PuTl2O4 in C2/m, #12; ML-HSE06 hybrid DFT; electronic permittivity: 5.39
Ca2Y2AlHO7 in P-3m1; ML-r2SCAN meta-GGA; electronic permittivity: 3.49
SnSr3OSe4 in Pna21, #33; ML-r2SCAN meta-GGA; electronic permittivity by r2SCAN: 5.19
Rh2CdSe4 in Fd-3m, #227; ML-r2SCAN meta-GGA; electronic permittivity: 14.0